Rough figures, taken from calculations and perturbed at random

formula	symmetry	case	theory	remark	result
ferroelectric orthorhombic HfO2	-	Ta substituting for Hf directly beside H at an interstitial site	approximate HSE06	-	-1/-2 ionization level above the VBM 5.48 eV
α-Al2O3	-	C_O-Ge_Al pair	approximate HSE06	C_O–Ge_Al(+4) may not be converged; C_O–Ge_Al(+3) has rearranged away from the named sites; the host may rearrange around C_O–Ge_Al(+4)	+4/+3 level, VBM-referenced 1.17 eV
Hf0.5Zr0.5O2 in hafnia's polar orthorhombic form, with Hf and Zr in alternate (001) planes	-	Y substituting for Hf and the Ga_Hf substitutional defect on neighbouring sites	approximate HSE06	-	thermodynamic charge transition level (-1/-2) from the valence band 1.1 eV
4H-SiC	P63mc	Ti on Si's site next to interstitial F	approximate HSE06	-	energy released by the reaction Ti_Si(0) + F_i(-1) → Ti_Si–F_i(-1) 0.81 eV
alpha-GaN	-	calcium substituting for gallium next to magnesium on the gallium site	approximate HSE06	-	binding energy of the -1 complex 0.39 eV
beta-Ga2O3	-	first-neighbour pair formed by an empty Ga lattice site and the F_O substitutional defect	approximate HSE06	the host may rearrange around v_Ga(-2); v_Ga can rearrange into a lower defect	binding energy for E_F pinned at mid-gap 2.09 eV
α-quartz SiO2	P3221	substitutional S on the O sublattice next to a F atom at an interstitial site	approximate HSE06	S_O–F_i(+3) can rearrange into a lower defect; S_O–F_i(+3) may not be converged; the host may rearrange around S_O–F_i(+3); S_O(+2) may not be converged; the host may rearrange around S_O(+2); F_i(+1) can rearrange into a lower defect; F_i can rearrange into a lower defect	stabilization energy of the pair in S_O(+2) + F_i(+1) → S_O–F_i(+3) 1.77 eV
La2O3	-	Cl_O + V_O complex carrying total charge +3, hexagonal	approximate HSE06	The guest and the vacancy have formal charges of one sign, so they may repel, and be kept together only by the definition; In r2SCAN a form with the empty site further from the guest, or the host further rearranged, lies up to 0.2 eV below the lowest compact form	migration energy (within the (0 0 1) plane) 0.95 eV